Estimates for ideal, clean interfaces

{"formula": "rock-salt NiO(100)/cubic BaSe(100) interface", "xc": "estimated r2SCAN+rVV10", "work of separation per unit area [J/m^2]": 0.6}
{"formula": "Ti(0001)/LaInO3(100) (orthorhombic perovskite structure) stack", "xc": "estimated r2SCAN+rVV10", "remark": "this method failed a lab check: a work of adhesion's change between two substrates", "interface separation energy [J/m^2]": 4}